Estimated by a model fitted to DFT

When Te on O's site next to interstitial O in alpha-quartz SiO2 [P3221] is calculated with ML-estimated hybrid DFT (HSE06) (remark: shallow levels aren't counted), the transition level below conduction band (0/-1) is 2.73 eV. We ran surrogate hybrid DFT (HSE06) on a phosphorus–magnesium defect pair (P_{O}–Mg_{Ga}) in β-Ga2O3 [C2/m, monoclinic] (remark: shallow levels aren't counted) and found that its transition level below conduction band (-1/-2) is 0.95 eV. We ran ML-estimated hybrid DFT (HSE06) on Be on Hf's site next to interstitial H in monoclinic HfO2 [P21/c] (remark: shallow levels aren't counted) and found that its transition level below conduction band (+1/-1) is 4.57 eV. We ran ML-hybrid DFT (HSE06) on a manganese–arsenic defect pair (Mn_{i}–As_{N}) in hexagonal GaN (remark: shallow levels aren't counted) and found that its transition level below conduction band (+2/+1) is 1.57 eV.